Properties predicted by machine learning for possibly hypothetical materials.

Compound, Theory, Remark, Density (d) [g/cm³]
amorphous Zn55Ge31Mg9Ga5 oxide, ML-r2SCAN+rVV10, a learned potential made the glass, 4.94